A fitted model's guesses for known or invented materials (not first-principles results)

Y3CoSi5(100) slab [Fdd2, no. 43] by ML-r2SCAN meta-GGA -> electron work function 3.80 eV